compound; symmetry; system; theory; formation energy E_f [eV]
TaZn3Ga7Ni6Au6; Pm, No. 6; neutral Ta vacancy, Ta-rich limit; ML-r2SCAN meta-GGA; 0.6
WTeO6; P-1, No. 2; neutral O vacancy, O-rich limit; ML-r2SCAN meta-GGA; 1.8